All results below come from a machine-learned surrogate that estimates what the named method would give; none is a calculation or measurement. Some random noise has been added.

If you need the work of adhesion (energy per area to part the interface into relaxed surfaces, leaving the impurity where the energy is lower) for the interface between Zn(0001) and Al-terminated Ti2AlC(0001) containing a sheet density of 7.1e14 chlorine atoms per cm² (remark: this method has passed no lab check, and failed one on pairs that react), surrogate r²SCAN+rVV10 gives 0.4 J/m^2.
Checked the surrogate r2SCAN relaxed work of separation (cost per unit area of detaching the film, with the impurity on the more favourable face) for a layer of W(110) on a substrate of B-terminated W2B(001) with a sheet density of 1.3e15 chlorine atoms per cm² sandwiched between them (remark: not checked against measurements) and got 0.79 J/m^2.
For the Cu(001)/Ti-terminated TiB2(0001) stack with 10.1 atoms of carbon per square nanometre between the layers (remark: not checked against measurements), we find the surrogate r2SCAN work of separation (relaxed, with the impurity staying on whichever surface gives the lower energy) to be about 3.0 J/m^2.
In the case of Ni(001) bonded to PtCoO2(01-12) with sulfur at a coverage of 1/4 ML in between (remark: not checked against measurements), the interfacial work of separation from surrogate r2SCAN is about 1.07 J/m^2.
Modelling Ag(111) bonded to Ni2Si(210) with fluorine at 8.1 atoms per nm² in between (remark: not checked against measurements) with surrogate r2SCAN, one finds that the relaxed interfacial work of separation is 0.52 J/m^2.
At the surrogate r²SCAN+rVV10 level, the interfacial work of separation for the Sn(100)/YB6(111) junction incorporating 4.3e14 sulfur atoms per square centimetre (remark: this method has passed no lab check, and failed one on pairs that react) is 0.24 J/m^2.
The separation energy per unit area (after relaxation, impurity kept on the side that minimizes the energy) for CuAu(101)/Ti-terminated TiB2(0001) with a sheet density of 4.2e14 magnesium atoms per cm² between film and substrate (remark: not checked against measurements), according to surrogate r2SCAN, is about 3.2 J/m^2.
For the relaxed work of separation (impurity left on the energetically preferred surface) for Cr(110) bonded to α-cristobalite-type SiO2(111) with silicon at 0.11 monolayer coverage in between (remark: this method failed a lab check: a work of adhesion's change between two substrates), the surrogate r²SCAN+rVV10 value is about 1.2 J/m^2.
With surrogate r²SCAN+rVV10, the relaxed separation energy per unit area for TiAl(101)/TaB(111) with phosphorus at a dose of 9.2e14 cm^-2 between film and substrate (remark: this method has passed no lab check, and failed one on pairs that react) is about 2.40 J/m^2.
The surrogate r2SCAN result for the work of separation (relaxed, with the impurity staying on whichever surface gives the lower energy) of the Ni(111)-on-corundum-type Al2O3(11-20) interface carrying 8.4e14 silicon atoms per square centimetre (remark: not checked against measurements) is 1.2 J/m^2.
For the work of separation for an interface holding 9.6e14 atoms/cm² of sulfur between Pt(001) and Li-terminated LiAlO2(101) (remark: not checked against measurements), the surrogate r2SCAN value is 0.13 J/m^2.
Estimated separation energy per unit area (after relaxation, impurity kept on the side that minimizes the energy) for TiN(001) on MoSi2(001) with sulfur impurities at 9.8e14 cm⁻² where the two meet (remark: this method has passed no lab check, and failed one on pairs that react) (surrogate r²SCAN+rVV10): about 1.31 J/m^2.
At the surrogate r2SCAN level, the work of separation (relaxed separated slabs minus the joined interface, per unit area, with the impurity on its preferred side) for Ir(001) on baddeleyite-type ZrO2(-111) with 1/2 ML of nitrogen between them (remark: not checked against measurements) is 0.6 J/m^2.
System: Pt(001) on O-terminated PdCoO2(0001) with 6.1 aluminum atoms per square nanometre trapped beneath the film (remark: this method has passed no lab check, and failed one on pairs that react); functional: surrogate r²SCAN+rVV10; relaxed work of separation: 4.42 J/m^2.
The surrogate r²SCAN+rVV10 prediction for the work of separation of Co(0001) on LaScO3(100) with 9.5e14 boron atoms per square centimetre where the two meet (remark: this method failed a lab check: a work of adhesion's change between two substrates) is 1.2 J/m^2.
